# Surrogate-model predictions for materials that may not exist

When the (010) face of ordered Ca0.25Sr0.75Se (#65) is calculated with ML-DFT (r2SCAN), the γ_surf is 0.45 J/m2. When the (011) surface of Mn9TiGe4 (I222) is calculated with ML-DFT (r2SCAN), the γ_surf is 1.39 J/m2. When the (100) face of CaVSe3 (#11) is calculated with ML-r2SCAN+rVV10, the γ_surf is 0.40 J/m2. We ran ML-DFT (r2SCAN) on the (101) face of HBi (#123) and found that its γ_surf is 0.14 J/m2. We ran ML-r2SCAN+rVV10 on the (10-110) face of Rb3MnSc3S8 (#166) and found that its γ_surf is 0.47 J/m2. We ran ML-DFT (r2SCAN) on the (102) surface of Ba2PtIn6 (Pccm) and found that its γ_surf is 0.62 J/m2. When the (310) face of Zr9Mn2Co13Si15 (#217) is calculated with ML-DFT (r2SCAN), the γ_surf is 2.32 J/m2. When the (101) face of Sm2GeP (#63) is calculated with ML-DFT (r2SCAN), the γ_surf is 0.84 J/m2.